ML-r²SCAN+rVV10 predicts that double-layer NbZr$_{4}$Br (remark: this method failed a lab check) has an interlayer separation energy of 0.386 J/m².
ML-r²SCAN+rVV10 predicts that double-layer CoC$_{2}$N$_{2}$S$_{2}$ (remark: this method failed a lab check) has an interlayer separation energy of 0.219 J/m².
ML-r²SCAN+rVV10 predicts that double-layer HfSCl (remark: this method failed a lab check) has an interlayer separation energy of 0.260 J/m².
ML-r²SCAN+rVV10 gives bilayer YSe3 (remark: this method failed a lab check) an interlayer separation energy of 0.372 J/m².